Machine-learning estimates, not calculations

When Y atom at an interstitial site in charge state +3 in 3C-SiC is calculated with ML-predicted HSE06, the migration barrier is 2.97 eV.